Rough figures, taken from calculations and perturbed at random

According to approximate HSE06, La in place of one Hf atom paired with a Mg atom occupying a Hf site in o-HfO2 [Pca21] (remark: the host may rearrange around Mg_Hf(0)) has a fixed-charge binding energy (q = -1) of 0.52 eV.
According to approximate HSE06, the nearest-neighbour pair of the Si vacancy and Te at a site normally held by Si in silicon (remark: at or just beyond a band edge in HSE06) has an energy of the +2/+1 transition above the valence band top of 0.09 eV.
At the approximate r2SCAN level, the W interstitial in charge state +2 in Al2O3 (corundum, unpaired electrons: 2) (remark: 1 of the search's elastic bands or relaxations gave no result, which could hide a lower path) shows a diffusion barrier (along [0 0 1]) of 3.59 eV.
According to approximate HSE06, the Ga_Al-V_Al pair in wurtzite AlN (remark: Ga_Al–v_Al can rearrange into a lower defect) has a -2/-3 level relative to the VBM of 2.63 eV.
At the approximate HSE06 level, a nearest-neighbor pair of a tungsten atom occupying a hafnium site and a silicon atom occupying a hafnium site in Hf0.5Zr0.5O2 in hafnia's polar orthorhombic form, with Hf and Zr in alternate (001) planes shows a stabilization energy of the pair in Si_Hf(0) + W_Hf(-1) → Si_Hf–W_Hf(-1) of 1.01 eV.
At the approximate HSE06 level, Ti substituting for Hf and a vacancy on the O sublattice on neighbouring sites in zircon-type HfSiO4 (remark: some electrons of Ti_Hf–v_O(-3) may be the host's own) shows a fixed-charge binding energy (q = -3) of 0.3 eV.
At the approximate HSE06 level, interstitial N beside substitutional O on the C sublattice in 4H-SiC (remark: O_C–N_i(+1) can rearrange into a lower defect; O_C–N_i can rearrange into a lower defect; N_i can rearrange into a lower defect) shows an energy lowering upon pairing, O_C(+2) + N_i(-1) → O_C–N_i(+1) of 3.01 eV.
According to approximate HSE06, a vacant N site next to a H interstitial in bulk hexagonal BN has a charge-conserving binding energy for v_N(+1) + H_i(+1) → v_N–H_i(+2) of 0.35 eV.